Estimated by a model fitted to DFT

Pm-3m FeRh(110) on P4/mbm Mo3B2(201) by surrogate r²SCAN+rVV10 → work of separation W_sep 4.71 J/m²